Rough figures, taken from calculations and perturbed at random

## polar orthorhombic HfO2 [Pca21], Ta-Mg pair (Ta_{Hf}–Mg_{Hf})
approximate HSE06 results
binding energy for (Mg_{Hf}–Ta_{Hf}) (q = -1) formed from Mg_{Hf} (q = -2) + Ta_{Hf} (q = +1) (> 0 is attractive): 0.42 eV

## c-Si, In-Ga pair (In_{Si}–Ga_{Si})
approximate HSE06 results
binding energy for EF at midgap (> 0 is attractive): 0.21 eV

## 4H-SiC, vacancy-Sc pair (v_{Si}–Sc_{Si})
approximate HSE06 results
remark: Sc_Si–v_Si(-4) may not be converged; Sc_Si–v_Si can rearrange into a lower defect; v_Si can rearrange into a lower defect
binding energy for (Sc_{Si}–v_{Si}) (q = -4) formed from Sc_{Si} (q = -1) + v_{Si} (q = -3) (> 0 is attractive): -1.22 eV

## alpha-Al2O3 [R-3c], Cl on O's site next to a vacancy of Al
approximate HSE06 results
remark: Cl_O–v_Al(+2) can rearrange into a lower defect; Cl_O–v_Al can rearrange into a lower defect; the host may rearrange around v_Al(+1); v_Al can rearrange into a lower defect
binding energy for (Cl_{O}–v_{Al}) (q = +2) formed from Cl_{O} (q = +1) + v_{Al} (q = +1) (> 0 is attractive): 3.21 eV